| formula | space group | system | method | remark | result |
|---|---|---|---|---|---|
| In0.625Al0.375As0.5P0.5/Hg0.375Mg0.625S0.8125Te0.1875 heterojunction on a (001) InP substrate | - | - | ML-HSE06+SOC | this method failed a lab check | valence band offset (In0.625Al0.375As0.5P0.5 relative to Hg0.375Mg0.625S0.8125Te0.1875) 0.57 eV |
| Co(NH3)6(SeGeN)I2 | #12 | - | ML-r2SCAN+rVV10 | - | E_f -0.37 eV atom⁻¹ |
| BaF2 (111) [Fm-3m] on top of AlInN2 (010) [Pmc21] [wurtzite (10-10)] | - | - | ML-r2SCAN+rVV10 | this method failed a lab check | work of separation 0.93 J m-2 |
| MgCuGa2(0 0 1) surface | #63 | - | ML-r2SCAN | - | work function Φ 4.25 eV |
| Ta79Nb12B9 metallic glass | - | - | ML-r2SCAN | a learned potential made the glass; the modulus is about 15% above a fully relaxed glass's | modulus of elasticity 148 GPa |
| Ru2CuAl3 | #65 | - | ML-HSE06 | - | predicted VBM–CBM gap 0.00 eV |
| ScSe on CdTe(001) | - | - | ML-r2SCAN | - | specific interface energy γi -0.21 J m-2 |
| CaMg2Sb2 (0001) [P-3m1] on Sr2Si (010) [Pnma], lattice match 3 | - | - | ML-r2SCAN+rVV10 with HSE06 band edges | - | valence band offset (CaMg2Sb2 relative to Sr2Si) -0.34 eV |
| Sc2VO4(PO4) | #119 | - | ML-GW (G₀W₀@r2SCAN) | - | predicted VBM–CBM gap 5.36 eV |
| Ba3Na3SrTlCl14 | C2/m | - | ML-r2SCAN+U+rVV10 | - | valence-band hole effective mass 5.8 m0 |
| Hf4PdN2 | #63 | - | ML-r2SCAN | - | modulus of elasticity in shear 108 GPa |
| two-layer Nb2Se6I slab | - | - | ML-r2SCAN+rVV10 | this method failed a lab check | work of separation 0.294 J m-2 |
| LiNbO3 (11-20) [R3c] on top of Sb2S3 (100) [Pnma] | - | - | ML-r2SCAN+rVV10 | this method failed a lab check | work of separation 0.42 J m-2 |
| In0.1875Ga0.8125P/Hg0.125Mg0.875S on In0.4375Ga0.5625P(001) | - | - | ML-HSE06+SOC | this method failed a lab check | valence band offset (In0.1875Ga0.8125P relative to Hg0.125Mg0.875S) 1.62 eV |
| K5NbO5 | #15 | - | ML-r2SCAN | without LO-TO splitting | top zone-centre optical mode 753 cm^-1 |
| ML BiOCl on a WSi2 (110) electrode | - | - | ML-r2SCAN+rVV10 with HSE06 band edges | this method failed a lab check | φBn -0.42 eV |
| a-SiO2/(In,Mo)Ox/a-HfO2 (In:Mo = 75:25 in the interlayer) | - | - | ML-r2SCAN | a learned potential made the glass; this method failed a lab check; the HfO2 is largely crystalline | Vt shift -0.157 V |
| LaZrAsO6(0001) surface | #163 | from the bulk band edges | ML-HSE06 | - | valence band maximum below the vacuum level 5.75 eV |
| Al (111) [Fm-3m]/Gd2O3 (110) [Ia-3] interface | - | - | ML-r2SCAN+rVV10 with HSE06 band edges | this method failed a lab check; 4f levels left out | φBn 1.13 eV |
| Ca4SmO(BO3)3(0 0 1) surface | #8 | - | ML-r2SCAN | 4f levels left out | valence band maximum below the vacuum level 5.15 eV |
| Ca5SiIrO10 | #1 | oxygen-site chlorine | ML-HSE06 | further charges may be stable | (+/0) thermodynamic transition level above the valence band edge 1.44 eV |
| ErCu2In | #225 | - | ML-r2SCAN | without LO-TO splitting | top zone-centre optical mode 157 cm^-1 |
| Y3BiO6 | #148 | yttrium-site hafnium | an ML model of the study of a defect (r2SCAN, against HSE06's band edges) | further charges may be stable | formation energy of the defect with the Fermi level at mid-gap, under growth conditions that favour it 1.28 eV |
| La2Zn3Si5O16 | #2 | - | ML-r2SCAN | without LO-TO splitting | top zone-centre optical mode 1086 cm^-1 |